Compound	Space group	System	Functional	κ_ph ∥ c [W/(m K)]
Y2Po2S	Cmcm	at 300 K	ML-DFT-r2SCAN	1.37